Machine-learning estimates, not calculations

Compound; Space group; Case; Theory; Remark; Result
A-La2O3; -; complex of the Cr_i defect and an interstitial Cr atom at nearest-neighbour separation; surrogate HSE06; shallow levels aren't counted; transition level above valence band (+6/+5) 1.41 eV
rock-salt MgO; -; Nb occupying one Mg site and Na occupying one Mg site on neighbouring sites; surrogate HSE06; -; stabilization energy of the pair in Na_Mg(-1) + Nb_Mg(+1) → Na_Mg–Nb_Mg(0) 0.49 eV
2H-MoS2; -; Al substituting for Mo next to Se on the S site; ML-estimated HSE06; -; binding energy when E_F lies at mid-gap 0.03 eV
Ga2O3; -; Pt_int in charge state +1, β-phase; estimated r2SCAN; -; activation energy for migration 0.57 eV
α-Al2O3; R-3c; Be_Al-C_i pair; estimated HSE06; -; charge-conserving binding energy for Be_Al(-1) + C_i(+2) → Be_Al–C_i(+1) 2.57 eV
HfZrO4; Pc; Mn_Hf substitutional defect directly beside P on the Zr sublattice, an ordered alloy; ML-estimated HSE06; shallow levels aren't counted; transition level above valence band (-1/-3) 4.61 eV
polar orthorhombic HfO2; -; sodium in place of one hafnium atom paired with an O_Hf substitution; ML-estimated HSE06; -; binding energy (positive if they attract) (Na_Hf(-3) + O_Hf(0) → Na_Hf–O_Hf(-3)) 1 eV
Cu2O; Pn-3m; +3 state of La_i, cuprite; surrogate r2SCAN; -; diffusion barrier 0.71 eV
zinc-blende InP; -; C interstitial and a single Ca atom replacing In on neighbouring sites; ML-predicted HSE06; shallow levels aren't counted; energy of the 0/-1 transition above the valence band top 1.02 eV
wurtzite AlN; P63mc; Hf on Al's site next to W on Al's site; ML-predicted HSE06; shallow levels aren't counted; ε(+2/+1) referenced to the valence band edge 3.24 eV
BN; P63/mmc; migration of interstitial Al, hexagonal, charge 0; surrogate HSE06; -; kinetic barrier to long-range diffusion 0.27 eV
zircon (ZrSiO4); -; Ge on Zr's site next to interstitial Ni; ML-HSE06; -; fixed-charge binding energy for Ge_Zr(0) + Ni_i(+3) → Ge_Zr–Ni_i(+3) 0.65 eV
fluorite CaF2; -; Y at a site normally held by Ca directly beside a vacant Ca site; ML-HSE06; shallow levels aren't counted; ε(+1/0) referenced to the valence band edge 1.35 eV
α-quartz SiO2; -; Sc on the Si sublattice with the Cu_i defect as its nearest neighbour; ML-HSE06; -; charge-conserving binding energy for Sc_Si(-1) + Cu_i(-1) → Sc_Si–Cu_i(-2) -0.11 eV
4H-SiC; P63mc; complex of a F atom occupying a C site and a Li interstitial; estimated HSE06; shallow levels aren't counted; transition level for +2/+1 relative to the VBM 2.01 eV
zinc-blende GaP; F-43m; Al_Ga-Br_P complex; ML-predicted HSE06; -; binding energy (positive if they attract) (Al_Ga(0) + Br_P(+2) → Al_Ga–Br_P(+2)) 0.08 eV